triclinic CAS2 (#2), P-on-O substitution / ML-r²SCAN with HSE06 band edges (remark: further charges may be stable) / acceptor ionization energy (-1/0): 4.14 eV
Ba3Te2O9 (P63/mmc), N on O's site / ML-r²SCAN with HSE06 band edges (remark: further charges may be stable) / acceptor ionization energy (-1/0): 2.26 eV
Ca2LaNbO6 (Pc), Ti on Nb's site / ML-r²SCAN with HSE06 band edges (remark: further charges may be stable) / acceptor ionization energy (-1/0): 1.15 eV
NiH2O6 (P6mm), Mn on Ni's site / ML-r²SCAN+rVV10 with HSE06 band edges (remark: further charges may be stable) / acceptor ionization energy (-1/0): 2.74 eV
orthorhombic CuHgSeBr (#51), O-on-Br substitution / ML-r²SCAN+rVV10 with HSE06 band edges (remark: further charges may be stable) / acceptor ionization energy (-1/0): 0.57 eV
Pr3SbSe3 (C2), Se on Sb's site / ML-HSE06 (remark: further charges may be stable; 4f levels left out) / acceptor ionization energy (-1/0): 1.08 eV
wurtz-kesterite Ag2CdSnS4, Ag monovacancy / ML-r²SCAN+rVV10 with HSE06 band edges (remark: further charges may be stable) / acceptor ionization energy (-1/0): 0.10 eV
orthorhombic TiSn3O8 (#71), Al-on-Sn substitution / ML-r²SCAN with HSE06 band edges (remark: further charges may be stable) / acceptor ionization energy (-1/0): 0.70 eV
triclinic ZnMo3WO10 (#2), Mo monovacancy / ML-HSE06 (remark: further charges may be stable) / acceptor ionization energy (-1/0): 1.07 eV
monoclinic ordered Ga0.5Al0.5BO3 (#13), B on the O site / ML-r²SCAN with HSE06 band edges (remark: further charges may be stable) / acceptor ionization energy (-1/0): 3.98 eV
tetragonal SrGaAlS4 (#125), Fe-on-Ga substitution / ML-HSE06 (remark: further charges may be stable) / acceptor ionization energy (-1/0): 2.16 eV
InF3 (R-3c), Mg on In's site / ML-r²SCAN with HSE06 band edges (remark: further charges may be stable) / acceptor ionization energy (-1/0): 2.73 eV
trigonal RbU(PO4)2 (#164), N-on-O substitution / ML-r²SCAN with HSE06 band edges (remark: further charges may be stable) / acceptor ionization energy (-1/0): 2.15 eV
cubic TiFeRuSi (#216), B-on-Si substitution / ML-r²SCAN with HSE06 band edges (remark: further charges may be stable) / acceptor ionization energy (-1/0): 0.00 eV
orthorhombic CaB4S7 (#31), Os-on-B substitution / ML-r²SCAN with HSE06 band edges (remark: further charges may be stable) / acceptor ionization energy (-1/0): 2.32 eV
cubic ordered CdTe0.75Se0.25 (#215), F-on-Se substitution / ML-r²SCAN+rVV10 with HSE06 band edges (remark: further charges may be stable) / acceptor ionization energy (-1/0): 1.31 eV
ZrSnO4 (Cmmm), O vacancy / ML-DD-RSH-CAM (remark: further charges may be stable) / acceptor ionization energy (-1/0): 5.03 eV
Cs2Mn2Bi3SbSe2S8 (P-1), As on S's site / ML-r²SCAN with HSE06 band edges (remark: further charges may be stable) / acceptor ionization energy (-1/0): 0.59 eV
rhombohedral Y6SeO12 (#148), Ca-on-Y substitution / ML-r²SCAN with HSE06 band edges (remark: further charges may be stable) / acceptor ionization energy (-1/0): 1.24 eV
SiC (P3m1), Ga on Si's site / ML-HSE06 (remark: further charges may be stable) / acceptor ionization energy (-1/0): 0.30 eV
Ge2(CN2)N2 (Aea2), Si on N's site / ML-HSE06 (remark: further charges may be stable) / acceptor ionization energy (-1/0): 2.95 eV
Ca6AlN5 (P63/mcm), Mg on Ca's site / ML-r²SCAN with HSE06 band edges (remark: further charges may be stable) / acceptor ionization energy (-1/0): 2.12 eV
orthorhombic disulfur dichloride (#43), Cl monovacancy / ML-DD-RSH-CAM (remark: further charges may be stable) / acceptor ionization energy (-1/0): 3.09 eV
rhombohedral Ba3W2O9 (#167), K-on-Ba substitution / ML-HSE06 (remark: further charges may be stable) / acceptor ionization energy (-1/0): 0.78 eV